Q: What does ML-r2SCAN + SOC give for CsPO2Br2 in Cmcm?
A: The conduction spin splitting coefficient α is 0.0000 eV Å.

Task: estimate the ML-r2SCAN + SOC result for ordered AlSb0.5As0.5 in Imm2.
Answer: conduction spin splitting coefficient α 0.0990 eV Å

Task: estimate the ML-r2SCAN + SOC result for Ba12H14N2O6P2Sr in P-1.
Answer: conduction spin splitting coefficient α 0.0000 eV Å

Q: What does ML-r2SCAN + SOC give for AlRbBr4 in P4/n?
A: The conduction spin splitting coefficient α is 0.0000 eV Å.

Task: estimate the ML-r2SCAN + SOC result for Bi2CaRb4 in R-3m.
Answer: conduction spin splitting coefficient α 0.0000 eV Å

Task: estimate the ML-r2SCAN + SOC result for Ca2CuNS in P3m1.
Answer: conduction spin splitting coefficient α 0.0867 eV Å

Task: estimate the ML-r2SCAN + SOC result for CaYAuTe3 in Cmcm.
Answer: conduction spin splitting coefficient α 0.0000 eV Å

Q: What does ML-r2SCAN + SOC give for TaSnAlO6 in P2_1?
A: The conduction spin splitting coefficient α is 0.1010 eV Å.

Task: estimate the ML-r2SCAN + SOC result for ordered LuI0.5Br2.5 in R3m.
Answer: conduction spin splitting coefficient α 0.1003 eV Å

Q: What does ML-r2SCAN + SOC give for C16H12Cl2HgGe4O2 in P-1?
A: The conduction spin splitting coefficient α is 0.0000 eV Å.

Q: What does ML-r2SCAN + SOC give for H8CI3N6Cl2 in P-1?
A: The conduction spin splitting coefficient α is 0.0000 eV Å.

Q: What does ML-r2SCAN + SOC give for K3Ge2Te2H7Ru3 in P1?
A: The conduction spin splitting coefficient α is 0.1749 eV Å.

Q: What does ML-r2SCAN + SOC give for Rb2Hg2PdCl8 in C2/m?
A: The conduction spin splitting coefficient α is 0.0000 eV Å.

Task: estimate the ML-r2SCAN + SOC result for RuInF6 in Fm-3m.
Answer: conduction spin splitting coefficient α 0.0000 eV Å

Task: estimate the ML-r2SCAN + SOC result for NbTa2O8 in P-1.
Answer: conduction spin splitting coefficient α 0.0000 eV Å

Q: What does ML-r2SCAN + SOC give for Sr3AsP in Cmmm?
A: The conduction spin splitting coefficient α is 0.0000 eV Å.